At the ML-r2SCAN+rVV10 level, Au1 Ba2 Ir1 N1 (P4/mmm) shows a spectral position of the reflectivity minimum of 500 nm.

At the ML-r2SCAN+rVV10 level, In6 Si1 Sn1 W1 (Cm) shows a cell volume per atom of 24 Å³ per atom.